At the ML-r2SCAN level, CaBi2ZrO6 (R-3) shows an electronic dielectric constant of 5.12.
At the ML-HSE06 level, rhombohedral Co4InYGe6Se9 (No. 148) shows an estimated E_gap of 1.08 eV.
According to ML-HSE06+SOC, AlxGa1−xSb (x = 0.125)/InAs1−xPx (x = 0.375) on In0.25Al0.75As(001) (remark: this method failed a lab check) has a conduction-band edge of InAs0.625P0.375 above that of Al0.125Ga0.875Sb of -0.74 eV.
At the ML-r2SCAN level, tetragonal NbTh3C4 (No. 123) shows a bulk resistivity at room temperature of 68 μΩ cm.
According to ML-r2SCAN+rVV10 with HSE06 band edges, a hexagonal PdTe(10-10)/orthorhombic AlInN2(010) [wurtzite (10-10)] stack (remark: this method failed a lab check) has an n-type SBH of 0.82 eV.
At the ML-r2SCAN level, monoclinic tricalcium tellurate (No. 15) shows a shear modulus of 58 GPa.
According to ML-r2SCAN, triclinic SnCe2La3NaH4Se4 (No. 2) has an estimated E_gap of 0.44 eV.
According to ML-r2SCAN, the neutral Al vacancy in tetragonal Al4Mg8La (No. 139) (in the aluminum-rich limit) has a formation enthalpy of 1.00 eV.
At the ML-r2SCAN level, the neutral Ga vacancy in orthorhombic Al2Ga3La (No. 65) (in the gallium-rich limit) shows a formation enthalpy of 0.37 eV.
At the ML-r2SCAN level, a film of FeGe on AlAs(001) shows an interfacial energy per unit area (γ_int) of 1.67 J m⁻².
According to ML-r2SCAN, hexagonal AlRhTh (No. 189) has an estimated E_gap of 0.00 eV.
According to ML-r2SCAN, a (100)-oriented surface of monoclinic Cd3Na2O4 (No. 12) (from the bulk band edges) has a valence band maximum below the vacuum level of 4.22 eV.
According to ML-HSE06, a La substitutional on O in tetragonal lutetium orthoniobate (No. 88) (remark: further charges may be stable) has an ε(0/1-) − Ev of 4.13 eV.
At the ML-r2SCAN level, trigonal Ni3CoSb4 (No. 164) shows a bare plasma frequency ωpl of 4.83 eV.
According to ML-r2SCAN, Mo2BeB (P21/m) has a shear modulus of 192 GPa.
According to ML-r2SCAN, crystalline WN on amorphous SiO2 (remark: a learned potential made the glass; this method failed a lab check) has an eWF of 4.36 eV.
At the ML-r2SCAN+rVV10 level, C10H12Br4N2Pb (C2/m) shows a shear modulus of 5.8 GPa.
According to ML-r2SCAN, monoclinic Ti7Zn8SiN16 (No. 13) has a hole effective mass mp* of 1.04 m_0.
At the ML-r2SCAN+rVV10 level, Sb(0001) on an Al-terminated V2AlC(0001) substrate (remark: this method failed a lab check) shows a work of separation of 0.87 J m⁻².
According to ML-r2SCAN+rVV10, a trigonal La2O2S(0001)/monoclinic Ta2Te3(20-1) stack (remark: this method failed a lab check) has a work of separation of 0.32 J m⁻².
According to ML-r2SCAN, sulfur dissolved at low concentration in wolfram has a solution energy referenced to the solute's elemental chemical potential of 2.77 eV.
According to ML-r2SCAN with HSE06 band edges, a film of CaMg2 on Si(100) (remark: this method failed a lab check) has an n-type SBH of 0.17 eV.
At the ML-r2SCAN level, a (010)-oriented surface of orthorhombic Hf2PbSrO6 (No. 44) shows a surface energy of 1.20 J m⁻².
At the ML-r2SCAN+rVV10 with HSE06 band edges level, Pnma SrTa2O6(101) on F-43m ZnTe(110) shows a valence-band edge of SrTa2O6 above that of ZnTe of -2.74 eV.
According to ML-r2SCAN, a (101)-oriented surface of tetragonal YbSe2 (No. 129) has a surface energy of 0.49 J m⁻².
According to ML-r2SCAN, BaTaNbO6 (P2/m) has a CBM effective mass of 1.83 m_0.
At the ML-r2SCAN level, trigonal cesium aluminum tungstate (No. 164) (remark: without LO-TO splitting) shows a highest Γ-point phonon frequency of 1040 cm⁻¹.
At the ML-r2SCAN with HSE06 band edges level, S vacancy in SrKSF (P4/nmm) (remark: further charges may be stable) shows an ε(0/1-) − Ev of 4.33 eV.
At the ML-GW (G₀W₀@r2SCAN) level, orthorhombic Ba2GeSe2S2 (No. 40) shows an estimated E_gap of 3.87 eV.
According to an ML model of the study of adsorption in HSE06 (starting from r2SCAN's structures), a (010)-oriented surface of monoclinic Zr5HfC5 (No. 12) has a DFT-HSE06 adsorption energy of atomic hydrogen of -1.17 eV.
According to ML-r2SCAN, orthorhombic ScNb3O6 (No. 21) has a ΔEf of -2.92 eV/atom.
According to ML-r2SCAN, monoclinic ScLaSr2O5 (No. 15) has an estimated E_gap of 3.81 eV.